Output of a DFT surrogate (not simulated directly)

crystalline NbBe gate electrode on amorphous HfO2, with 7 interfacial O atoms per nm²; ML-r2SCAN meta-GGA (remark: a learned potential made the glass; this method failed a lab check); effective work function of the metal on the dielectric: 4.0 eV
Nb2RaO6 in #12; ML-r2SCAN meta-GGA; estimated Eg: 3.9 eV